Q: What does ML-HSE give for Na2SnSe3 (Cc)?
A: The estimated band-gap energy is 2.2 eV.

Task: estimate the ML-r²SCAN with HSE06 band edges result for the YZn12/Ge(110) metal-semiconductor junction (remark: this method failed a lab check).
Answer: electron injection barrier 0.5 eV

Q: What does ML-HSE give for SrTe2O6 (P-4)?
A: The estimated band-gap energy is 3.6 eV.

Task: estimate the ML model of a dielectric-dependent hybrid with spin–orbit coupling result for the BaTiO3/Y0.5Bi0.5Sc0.25In0.75O3 heterojunction (substrate: SrTiO3(001)) (remark: this method failed a lab check).
Answer: ΔEv (BaTiO3 relative to Y0.5Bi0.5Sc0.25In0.75O3) -0.8 eV

Task: estimate the ML model of a dielectric-dependent hybrid with spin–orbit coupling result for the β-Al1.25In0.25Ga0.5O3/β-(Al0.125Ga0.875)2O3 heterojunction (substrate: β-Sc2O3(010)) (remark: this method failed a lab check).
Answer: ΔEv (β-Al1.25In0.25Ga0.5O3 relative to β-Al0.25Ga1.75O3) -0.2 eV

Q: What does ML-r²SCAN give for HfO2-Nb2O5-TiO2 glass (19 mol% Nb2O5 and 6 mol% TiO2, balance HfO2) (remark: a learned potential made the glass)?
A: The static dielectric constant is 20.

Q: What does ML-DD-RSH-CAM give for the Sn_Bi defect in eulytine-type Bi4Ge3O12 (remark: further charges may be stable)?
A: The charge-state transition level (+/0) referenced to the VBM is 2.9 eV.

Q: What does ML-r²SCAN give for Pt in Al at 800 K?
A: The free energy change per solute atom on segregation from the bulk to grain boundaries is -0.6 eV.

Q: What does ML-r²SCAN give for Rb2CaCdF6 (P4/mbm)?
A: The estimated band-gap energy is 5.3 eV.

Q: What does ML-r²SCAN give for the (100) surface of Ti12GaSb8C7 (P4/mmm)?
A: The work function is 4.3 eV.

Q: What does ML-r²SCAN+rVV10 give for Tl2W(OH)6·2H2O (P21/c)?
A: The estimated band-gap energy is 4.0 eV.

Q: What does ML-r²SCAN give for CdPdTeS6 (P-31c)?
A: The hole mass is 1.2 mₑ.

Task: estimate the ML model of a learned potential result for Al2O3/SiO2-doped MgO glass (9.9 mol% Al2O3 and 9.9 mol% SiO2).
Answer: dens. 2.9 g/cm3

Task: estimate the ML-r²SCAN+rVV10 result for ThSe3 in bilayer form (remark: this method failed a lab check).
Answer: work of separation W_sep 0.28 J m⁻²

Q: What does ML-r²SCAN with HSE06 band edges give for the As_Si defect in SiS2 (I-42d) (at the defect's most favorable μ limit) (remark: further charges may be stable)?
A: The defect formation energy at mid-gap is 1.2 eV.

Task: estimate the ML-r²SCAN+rVV10 result for C2/m Hf2Te(001) on Pnma Ir3Si4(100) (remark: this method failed a lab check).
Answer: W_sep 1.9 J m⁻²

Q: What does ML-r²SCAN give for KNa2B3C20 (Fmm2)?
A: The shear modulus μ is 75 GPa.

Task: estimate the ML-r²SCAN+rVV10 result for Cmc21 SrBi2Ta2O9(100) on R-3m GeSb2Te4(0001) (remark: this method failed a lab check).
Answer: W_sep 0.3 J m⁻²

Q: What does ML-r²SCAN+rVV10 give for single-layer ZrNCl on a NiSi2(110) electrode?
A: The unrelaxed W_sep is 0.3 J m⁻².

Task: estimate the ML-r²SCAN result for SrHf4N6 (C2/m).
Answer: shear modulus μ 95 GPa

Task: estimate the ML-r²SCAN with HSE06 band edges result for the Zn_i defect in ZnCo2O4 (Pnma) (remark: further charges may be stable).
Answer: charge-state transition level (+/0) referenced to the VBM 3.0 eV

Task: estimate the ML-r²SCAN, quasi-harmonic to first order result for Sr2B8IrRh17 (I-42m).
Answer: r2SCAN-calculated average linear thermal expansivity at T = 300 K 8 10⁻⁶/K

Q: What does ML-r²SCAN+rVV10 give for CsNaMoO4 (F-43m) (at a temperature of 300 K)?
A: The monoisotopic lattice thermal conductivity is 1.0 W/(m K).

Task: estimate the ML-r²SCAN+rVV10 result for monolayer MoTe2 on Bi(01-12).
Answer: unrelaxed W_sep 0.4 J m⁻²

Task: estimate the ML-r²SCAN result for CuFeSiS4 (I-4).
Answer: conduction-band effective mass 6 mₑ

Q: What does ML-r²SCAN give for a neutral Mg vacancy in MgAu2In (Fm-3m) (Mg-rich)?
A: The formation energy E_f is 1.1 eV.

Q: What does ML-HSE give for the (0001) surface of Mn4B2S6O25 (P-3) (from the bulk band edges)?
A: The VBM depth below vacuum is 6.9 eV.

Task: estimate the ML-HSE result for B8Al2Hf2O19 (Pm).
Answer: estimated band-gap energy 6.4 eV

Q: What does ML-r²SCAN+rVV10 with HSE06 band edges give for Ba5Ta4O15(0001)/ScAlN2(010) [wurtzite (10-10)], fit 2?
A: The ΔEv (Ba5Ta4O15 relative to ScAlN2) is -2.9 eV.

Q: What does ML-r²SCAN give for a neutral Ga vacancy in Y8Ti3Zn2Ga3Pd (Pmmm) (Ga-rich)?
A: The formation energy E_f is 2.6 eV.

Q: What does ML-r²SCAN+rVV10 give for a CuAu(101)/V-terminated cubic perovskite-structured SrVO3(001) stack (remark: this method failed a lab check)?
A: The W_sep is 1.1 J m⁻².

Q: What does ML-r²SCAN give for the (0001) surface of Sr7HgIr16O48 (P31m)?
A: The surface energy per unit area is 0.6 J m⁻².